Surrogate-model predictions

Calculations on Fm-3m Pb (111) grown on R3m NiS (02-21) with ML-predicted r2SCAN+rVV10 yield an ideal work of separation (W_sep) of 1.17 J m-2.
With ML-predicted r2SCAN+rVV10, we obtain for Im-3m W(110) on I-4 Ti3Ge(110) an ideal work of separation (W_sep) of 4.36 J m-2.
Calculations on Fm-3m TiC (100) grown on I4/mmm ZrAl3 (001) with ML-predicted r2SCAN+rVV10 yield an ideal work of separation (W_sep) of 2.22 J m-2.
Calculations on I4/mmm ZrAl3 (001) grown on Fm-3m NdSb (100) with ML-predicted r2SCAN+rVV10 yield an ideal work of separation (W_sep) of 1.46 J m-2.
With ML-predicted r2SCAN+rVV10, we obtain for P6_3/mmc Os (0001) grown on Im-3m Ta (100) an ideal work of separation (W_sep) of 5.48 J m-2.
Calculations on I4/mmm Pt2Si (112) grown on C2/c BiVO4 (110) with ML-predicted r2SCAN+rVV10 (remark: this method failed a lab check: work of separation) yield an ideal work of separation (W_sep) of 0.9 J m-2.
Calculations on Ti (0001) on a wurtzite-structured BeO (10−10) substrate with ML-predicted r2SCAN+rVV10 (remark: this method failed a lab check: a work of adhesion's change between two substrates) yield a separation work of 1.34 J m-2.
With ML-predicted r2SCAN+rVV10, we obtain for P4_2/n Hf3Ge (110) grown on P6_3/mmc Mg (10-10) an ideal work of separation (W_sep) of 2.44 J m-2.
With ML-predicted r2SCAN+rVV10, we obtain for P42/mnm CrO2(100) on P-3m1 SiTe2(01-11) an ideal work of separation (W_sep) of 0.69 J m-2.
With ML-predicted r2SCAN+rVV10, we obtain for P6_3/m Nb3S4 (10-10) grown on P2_13 PdGa (100) an ideal work of separation (W_sep) of 1.59 J m-2.
Calculations on C2/m Ni3Sn4(001) on F-43m BeS(110) with ML-predicted r2SCAN+rVV10 (remark: this method failed a lab check: work of separation) yield an ideal work of separation (W_sep) of 0.52 J m-2.
With ML-predicted r2SCAN+rVV10, we obtain for I4/mcm Ta5Ge3(110) on Fddd TiGe2(010) an ideal work of separation (W_sep) of 3.43 J m-2.
With ML-predicted r2SCAN+rVV10, we obtain for I4/mcm CoSn2 (100) grown on F-43m AlP (110) (remark: this method failed a lab check: work of separation) an ideal work of separation (W_sep) of 0.78 J m-2.
Calculations on I4/mcm TiSb2 (101) grown on Fm-3m Co2MnSi (110) with ML-predicted r2SCAN+rVV10 yield an ideal work of separation (W_sep) of 2.51 J m-2.
With ML-predicted r2SCAN+rVV10, we obtain for Im-3m W (111) grown on P6_3/mmc AuSn (10-10) an ideal work of separation (W_sep) of 3.11 J m-2.
With ML-predicted r2SCAN+rVV10, we obtain for P6_3/mmc Mo2GaC (10-12) grown on R-3m PdCoO2 (01-12) an ideal work of separation (W_sep) of 2.3 J m-2.
Calculations on P4/mmm CoPt(100) on Pm-3m Sr3BiN(110) with ML-predicted r2SCAN+rVV10 (remark: this method failed a lab check: work of separation) yield an ideal work of separation (W_sep) of 1.58 J m-2.
With ML-predicted r2SCAN+rVV10, we obtain for Pm-3m ScF3 (110) grown on P2_1/m ZrS3 (001) an ideal work of separation (W_sep) of 0.15 J m-2.
With ML-predicted r2SCAN+rVV10, we obtain for Fd-3m Bi2Ru2O7(100) on P4132 Ta3Al2C(100) an ideal work of separation (W_sep) of 4.7 J m-2.
Calculations on I4/mmm TiGa3 (101) grown on R-3 Mo3Te4 (01-12) with ML-predicted r2SCAN+rVV10 yield an ideal work of separation (W_sep) of 1.44 J m-2.
With ML-predicted r2SCAN+rVV10, we obtain for Pm-3m ThTe (110) grown on P-42_1c Pd4Se (001) an ideal work of separation (W_sep) of 3.58 J m-2.
With ML-predicted r2SCAN+rVV10, we obtain for P6_3mc ZnO (10-10) grown on P-3m1 MgAl2C2 (10-11) an ideal work of separation (W_sep) of 1.87 J m-2.
Calculations on Fd-3m YNi2 (110) grown on I4_1md TaAs (001) with ML-predicted r2SCAN+rVV10 yield an ideal work of separation (W_sep) of 4.55 J m-2.
With ML-predicted r2SCAN+rVV10, we obtain for Pm-3m MgAg (100) grown on Pm-3m MgPd (110) an ideal work of separation (W_sep) of 1.96 J m-2.